{"compound": "Ca3MgF8", "space_group": "Pnma", "method": "ML-r2SCAN and r2SCAN+rVV10", "static dielectric constant": 8}
{"compound": "ZrSiSe/1L BiOCl", "method": "ML-r2SCAN+rVV10", "unrelaxed work of separation [J/m²]": 0.2}
{"compound": "In2WO6", "space_group": "P42/mnm", "system": "(112) surface", "method": "ML-r2SCAN", "ionization energy [eV]": 7.4}
{"compound": "junction between YInO₃ and SrSnO₃, strained to GdScO₃ (001)", "method": "an ML model of a dielectric-dependent hybrid + SOC", "remark": "this method failed a lab check", "hole barrier from the first layer into the second [eV]": 1.0}
{"compound": "Lu₀.₆Ge₀.₄O₁.₇ on InGaAs₂", "method": "ML-r2SCAN with hybrid band edges", "remark": "a learned potential made the glass; this method failed a lab check", "electron barrier [eV]": 2.3}
{"compound": "PdIn contact on Ge(100)", "method": "ML-r2SCAN", "interface energy [J/m²]": 0.8}
{"compound": "non-crystalline (HfO₂)₀.₇₃₄(Nb₂O₅)₀.₂₆₆", "method": "ML-r2SCAN with HSE06's shift", "remark": "a learned potential made the glass; this method failed a lab check", "estimated Tauc gap [eV]": 4.3}
{"compound": "PrMg₂(110) [Fd3̄m] on Au(100) [Fm3̄m], coincidence cell 2", "method": "ML-r2SCAN+rVV10", "remark": "this method failed a lab check", "work of separation [J/m²]": 3.1}
{"compound": "ordered Hg₀.₇₅Zn₀.₂₅S", "space_group": "I4̄2m", "method": "ML-r2SCAN", "estimated band gap [eV]": 0.4}
{"compound": "P6/mmm TiB2(0001) on Pnma Zr3N4(100)", "method": "ML-r2SCAN+rVV10 with HSE06 band edges", "remark": "this method failed a lab check", "electron barrier [eV]": 0.0}
{"compound": "LiIO4", "space_group": "P21/c", "method": "ML-r2SCAN", "mean linear thermal expansion at 300 K [ppm/K]": 25}
{"compound": "Br in Co at 900 K", "method": "ML-r2SCAN", "free energy of segregation to grain boundaries [eV]": -1.2}
{"compound": "C16H30CrO4P2", "space_group": "P-1", "method": "ML-r2SCAN+rVV10 and HSE06", "static dielectric constant": 3.7}
{"compound": "Zr₅Ge₃(0001) [P6₃/mcm] on Se(101̄0) [P3₁21]", "method": "ML-r2SCAN+rVV10", "remark": "this method failed a lab check", "work of separation [J/m²]": 4.0}
{"compound": "stack with a mixed oxide of thulium (75%) and protactinium (25%) between amorphous SiO₂ and amorphous HfO₂", "method": "ML-r2SCAN", "remark": "a learned potential made the glass; this method failed a lab check; the HfO2 is largely crystalline", "threshold shift [V]": -0.14}
{"compound": "La-Ag-Zn compound La₅Ag₂Zn", "space_group": "I4/mcm", "method": "ML-r2SCAN", "shear modulus [GPa]": 10}
{"compound": "CeTl4PdBr8Cl4", "space_group": "P-1", "method": "ML-r2SCAN+rVV10", "electron effective mass [electron masses]": 11}
{"compound": "Ba₃BO₃As", "space_group": "P6₃/mmc", "method": "ML-r2SCAN+rVV10", "mean lattice thermal conductivity with one isotope of each element at 300 K by the Boltzmann equation in r2SCAN [W/(m K)]": 1.9}
{"compound": "Ta2Si on InP(110)", "method": "ML-r2SCAN", "interface energy [J/m²]": 1.2}
{"compound": "potassium cobalt palladium sulfide K₂CoPd₂₉S₄", "space_group": "P1", "system": "(001) surface plane", "method": "ML-r2SCAN", "adsorption energy of CO by r2SCAN [eV]": -1.3}
{"compound": "barium rhodium niobium oxide Ba₂RhNbO₆", "space_group": "Pcca", "system": "rhodium antisite on the oxygen site", "method": "ML-HSE06", "remark": "further charges may be stable", "transition level above valence band (0/-1) [eV]": 1.7}
{"compound": "Ag2NiInF7", "space_group": "Imm2", "method": "ML-HSE06", "electronic permittivity": 2.5}
{"compound": "strontium bismuth tantalum oxide SrBi₂Ta₂O₉", "space_group": "Cmc2₁", "system": "interstitial hydrogen atom", "method": "ML-HSE06", "remark": "further charges may be stable", "transition level above valence band (+1/0) [eV]": 3.8}
{"compound": "non-crystalline (SiO₂)₀.₆₃₆(Y₂O₃)₀.₁₃₆(MgO)₀.₂₂₇", "method": "an ML model of a learned potential", "density [g/cm³]": 3.2}